Estimates from a network trained on simulations for materials that may not exist (not first-principles results)

[ML-r2SCAN+rVV10] RbBr(100) [Fm-3m] on a CaAl4O7(100) [C2/c] substrate (remark: this method failed a lab check): ideal work of separation = 0.49 J m-2
[ML-r2SCAN with HSE06 band edges] Ba2Mg(BO3)2 (space group R-3m), V on Mg's site, in the growth that favours it most (remark: further charges may be stable): formation energy with the Fermi level at midgap = 0.84 eV
[ML-r2SCAN+rVV10] AgLiRbAs (space group P213, No. 198): effective mass of holes = 1.70 m₀
[ML-r2SCAN, quasi-harmonic to first order] Pt2Zr2Ca (space group I4/mmm, No. 139): r²SCAN orientation-averaged coefficient of linear thermal expansion at 300 K = 8.7 10⁻⁶/K
[ML-r2SCAN meta-GGA] (10-12)-oriented Zn2RaAs2 surface (space group P-3m1, No. 164), from the bulk band edges: valence band maximum below the vacuum level = 3.51 eV
[ML-r2SCAN+rVV10] amorphous W42Ta38Hf20 oxide (remark: a learned potential made the glass): formation energy per atom (E_form) = -2.76 eV atom⁻¹
[ML-r2SCAN meta-GGA] LaY3ZrTaGa4 (space group P4/mmm): predicted energy band gap = 0.00 eV
[ML-r2SCAN meta-GGA] (010)-oriented Ir5Fe surface (space group Cmmm, No. 65): work function = 5.17 eV
[ML-r2SCAN+rVV10] Sn3Mn6Y2BaSe16 (space group Pc, No. 7): predicted energy band gap = 0.97 eV
[ML-r2SCAN meta-GGA] Zn3Ti3N (space group Fd-3m, No. 227) (remark: without LO-TO splitting): highest-frequency Γ mode without LO–TO splitting = 557 cm^-1
[ML-r2SCAN meta-GGA] Mn (space group I-43m), dilute Mo solute: E_sol relative to the pure solute element = -0.02 eV
[ML-DFT-LDA] BiPbNi5 (space group I4/mmm, No. 139): predicted energy band gap = 0.00 eV